% TlGaAs6Se11: ML-estimated high-frequency dielectric constant = 4.80
CaPr2Gd2NiO8 features an ML-estimated electronic dielectric constant of 4.82.